SrV4As2P in P4212 by ML-r2SCAN -> imaginary part of the interband dielectric function at 1.5 eV 19.1
intermetallic Pd<sub>2</sub>GaSn<sub>4</sub> in R-3m by ML-r2SCAN -> imaginary part of the interband dielectric function at 1.5 eV 36.2